ML-r2SCAN+rVV10 predicts that amorphous Ni60Si32Na8 oxide (remark: a learned potential made the glass) has a mass per unit volume of 3.87 g/cc.
ML-r2SCAN+rVV10 gives TaZrBiOx glass (Ta:Zr:Bi = 87:7:6) (remark: a learned potential made the glass) a mass per unit volume of 7.52 g/cc.
ML-r2SCAN+rVV10 predicts that amorphous Zr50W45Bi5 oxide (remark: a learned potential made the glass) has a mass per unit volume of 5.79 g/cc.
ML-r2SCAN+rVV10 predicts that AlSrSiOx glass (Al:Sr:Si = 49:28:23) (remark: a learned potential made the glass) has a mass per unit volume of 3.28 g/cc.
ML-r2SCAN+rVV10 predicts that Si-Al-O-N glass (cation ratio Si:Al = 82:18, N/(N+O) = 0.53) (remark: a learned potential made the glass) has a mass per unit volume of 2.84 g/cc.
ML-r2SCAN+rVV10 gives BYMgTiOx glass (B:Y:Mg:Ti = 47:32:13:8) (remark: a learned potential made the glass) a mass per unit volume of 3.68 g/cc.
ML-r2SCAN+rVV10 predicts that B-Si-O-N glass (cation ratio B:Si = 71:29, N/(N+O) = 0.11) (remark: a learned potential made the glass) has a mass per unit volume of 2.05 g/cc.
ML-r2SCAN+rVV10 predicts that GaInSiZnOx glass (Ga:In:Si:Zn = 50:20:16:14) (remark: a learned potential made the glass) has a mass per unit volume of 5.09 g/cc.
ML-r2SCAN gives non-crystalline Nb–Cu (55 at.% Nb and 45 at.% Cu) (remark: a learned potential made the glass) a mass per unit volume of 8.56 g/cc.
ML-r2SCAN gives non-crystalline Co–Hf–Ta (73 at.% Co, 18 at.% Hf and 9 at.% Ta) (remark: a learned potential made the glass) a mass per unit volume of 11.53 g/cc.
ML-r2SCAN+rVV10 gives LaSiSnOx glass (La:Si:Sn = 47:35:18) (remark: a learned potential made the glass) a mass per unit volume of 5.18 g/cc.
ML-r2SCAN+rVV10 gives Hf-Lu-O-N glass (cation ratio Hf:Lu = 86:14, N/(N+O) = 0.31) (remark: a learned potential made the glass) a mass per unit volume of 9.89 g/cc.
ML-r2SCAN+rVV10 predicts that SnGeZnSiOx glass (Sn:Ge:Zn:Si = 31:30:26:13) (remark: a learned potential made the glass) has a mass per unit volume of 5.08 g/cc.
ML-r2SCAN predicts that non-crystalline Co–Mg (86 at.% Co and 14 at.% Mg) (remark: a learned potential made the glass) has a mass per unit volume of 7.56 g/cc.
ML-r2SCAN gives non-crystalline Fe–Ta–W (67 at.% Fe, 19 at.% Ta and 14 at.% W) (remark: a learned potential made the glass) a mass per unit volume of 12.03 g/cc.
ML-r2SCAN+rVV10 gives SiCaAlOx glass (Si:Ca:Al = 78:17:5) (remark: a learned potential made the glass) a mass per unit volume of 2.44 g/cc.
ML-r2SCAN+rVV10 gives amorphous Si70W24B6 oxynitride with 58% N (remark: a learned potential made the glass) a mass per unit volume of 4.45 g/cc.
ML-r2SCAN+rVV10 gives La-Al-Hf-B-O-N glass (cation ratio La:Al:Hf:B = 52:24:15:9, N/(N+O) = 0.38) (remark: a learned potential made the glass) a mass per unit volume of 5.99 g/cc.
ML-r2SCAN+rVV10 gives Ge–Te–Se glass (30 at.% Ge, 33 at.% Te and 37 at.% Se) (remark: a learned potential made the glass) a mass per unit volume of 4.78 g/cc.
ML-r2SCAN gives amorphous Fe63B24Zr13 (remark: a learned potential made the glass) a mass per unit volume of 7.09 g/cc.
ML-r2SCAN+rVV10 gives In–Ge–As–Se glass (20 at.% In, 16 at.% Ge, 20 at.% As and 44 at.% Se) (remark: a learned potential made the glass) a mass per unit volume of 5.19 g/cc.
ML-r2SCAN+rVV10 gives amorphous Cu71Ge16Ga13 oxide (remark: a learned potential made the glass) a mass per unit volume of 5.29 g/cc.
ML-r2SCAN+rVV10 gives Hf-Zr-Si-O-N glass (cation ratio Hf:Zr:Si = 74:19:7, N/(N+O) = 0.07) (remark: a learned potential made the glass) a mass per unit volume of 8.35 g/cc.
ML-r2SCAN+rVV10 gives Ti–Zr–Sb–Te glass (28 at.% Ti, 5 at.% Zr, 22 at.% Sb and 45 at.% Te) (remark: a learned potential made the glass) a mass per unit volume of 5.61 g/cc.